Learned estimates of DFT results

## trigonal GeTe5 in No. 164, (11-22) surface plane
ML-r²SCAN+rVV10 results
work function φ: 4.8 eV